Machine-learning estimates, not calculations

Calculations on an orthorhombic PtSi (011)/hexagonal Tc (0001) junction with ML-estimated r2SCAN+rVV10 yield a work of separation W_sep of 3.44 J m-2.

With ML-estimated r2SCAN+rVV10, we obtain for a fcc Ni (100)/orthorhombic Ca2Sn (100) junction (remark: this method failed a lab check: work of separation) a work of separation W_sep of 2.01 J m-2.

Calculations on a monoclinic As2Te3 (201)/half-Heusler TaRuSb (110) junction with ML-estimated r2SCAN+rVV10 yield a work of separation W_sep of 1.65 J m-2.

Calculations on the Pd (001)/lithium metasilicate-type Li2SiO3 (100) interface with ML-estimated r2SCAN+rVV10 (remark: this method failed a lab check: a work of adhesion's change between two substrates) yield a work of separation W_sep of 0.67 J m-2.

With ML-estimated r2SCAN+rVV10, we obtain for a B2 ErMg (111)/cubic CoGa (111) junction a work of separation W_sep of 3.68 J m-2.

With ML-estimated r2SCAN+rVV10, we obtain for Pnma PdGe(011) on Pnma Ir3Si4(100) a work of separation W_sep of 3.01 J m-2.

Calculations on P6222 NbSi2(0001) on I41/amd Mo2N(001) with ML-estimated r2SCAN+rVV10 yield a work of separation W_sep of 4.04 J m-2.

With ML-estimated r2SCAN+rVV10, we obtain for Ni(001) on Ni2Si(100) (Co2Si structure) (remark: this method has passed no lab check, and failed one on pairs that react) a work of separation W_sep of 4.35 J m-2.

Calculations on I4/mmm NbGa3(001) on Pnma NiSi(011) with ML-estimated r2SCAN+rVV10 yield a work of separation W_sep of 2.95 J m-2.

With ML-estimated r2SCAN+rVV10, we obtain for a hexagonal Be (0001)/rhombohedral ZnPtF6 (01-12) junction (remark: this method failed a lab check: work of separation) a work of separation W_sep of 1.53 J m-2.

With ML-estimated r2SCAN+rVV10, we obtain for Pm-3m ScPd3(110) on Pnma CaTiO3(100) (remark: this method failed a lab check: work of separation) a work of separation W_sep of 2.02 J m-2.

Calculations on Fm-3m ThO2(111) on P42/mnm MgSb2O6(001) with ML-estimated r2SCAN+rVV10 yield a work of separation W_sep of 1.57 J m-2.

With ML-estimated r2SCAN+rVV10, we obtain for an orthorhombic CrB (010)/AuCu3-type TmIn3 (100) junction a work of separation W_sep of 3.53 J m-2.

Calculations on a hexagonal WC (11-20)/β-W (100) junction with ML-estimated r2SCAN+rVV10 yield a work of separation W_sep of 5.99 J m-2.

Calculations on a CsCl-type NdCd (110)/L-Mg2NF (001) junction with ML-estimated r2SCAN+rVV10 (remark: this method failed a lab check: work of separation) yield a work of separation W_sep of 1.08 J m-2.

With ML-estimated r2SCAN+rVV10, we obtain for a B2 VTc (100)/defect chalcopyrite ZnAl2Se4 (001) junction (remark: this method failed a lab check: work of separation) a work of separation W_sep of 2.25 J m-2.

With ML-estimated r2SCAN+rVV10, we obtain for Imm2 Cu2GeTe3(121) on Pm-3m HfIr3(111) a work of separation W_sep of 2.66 J m-2.

With ML-estimated r2SCAN+rVV10, we obtain for a tetragonal Bi2O2Se (112)/tetragonal BaTiO3 (100) junction a work of separation W_sep of 0.77 J m-2.

Calculations on Pm-3m VRh3(110) on P2/c ScTaO4(110) with ML-estimated r2SCAN+rVV10 (remark: this method failed a lab check: work of separation) yield a work of separation W_sep of 1.92 J m-2.

With ML-estimated r2SCAN+rVV10, we obtain for Fm-3m La(111) on P63/mmc VP(10-10) a work of separation W_sep of 2.76 J m-2.

Calculations on a hexagonal NbSe2 (0001)/cubic CdTe (111)B junction with ML-estimated r2SCAN+rVV10 (remark: this method failed a lab check: work of separation) yield a work of separation W_sep of 0.35 J m-2.

Calculations on a L12 Ni3Si (100)/orthorhombic Ca2Sn (100) junction with ML-estimated r2SCAN+rVV10 (remark: this method failed a lab check: work of separation) yield a work of separation W_sep of 2.22 J m-2.

Calculations on a CsCl-type TmTl (110)/C15 YNi2 (110) junction with ML-estimated r2SCAN+rVV10 yield a work of separation W_sep of 2.95 J m-2.

With ML-estimated r2SCAN+rVV10, we obtain for a rhombohedral CuAlO2 (01-12)/cubic RuS2 (100) junction a work of separation W_sep of 0.94 J m-2.

Calculations on a pyrite-type PdAs2 (110)/hexagonal AlB2 (10-11) junction with ML-estimated r2SCAN+rVV10 yield a work of separation W_sep of 1.87 J m-2.

With ML-estimated r2SCAN+rVV10, we obtain for a fluorite CaF2 (111)/orthorhombic InS (010) junction a work of separation W_sep of 0.45 J m-2.

Calculations on P42/mnm MgF2(110) on Pnnm CaBr2(010) with ML-estimated r2SCAN+rVV10 yield a work of separation W_sep of 0.85 J m-2.

With ML-estimated r2SCAN+rVV10, we obtain for a trigonal Ag2F (01-11)/cubic FeSi (110) junction (remark: this method failed a lab check: work of separation) a work of separation W_sep of 1.92 J m-2.

Calculations on a tetragonal TiAl (001)/β-WP2 (111) junction with ML-estimated r2SCAN+rVV10 yield a work of separation W_sep of 4.71 J m-2.

With ML-estimated r2SCAN+rVV10, we obtain for Pnma PdGe(011) on P63/mmc Ta2GaC(0001) a work of separation W_sep of 3.52 J m-2.

Calculations on a cubic TiIr3 (110)/orthorhombic ScGe (010) junction with ML-estimated r2SCAN+rVV10 yield a work of separation W_sep of 4.57 J m-2.

With ML-estimated r2SCAN+rVV10, we obtain for a hexagonal Cr2AlC (0001)/CsCl-type TmTl (111) junction a work of separation W_sep of 3 J m-2.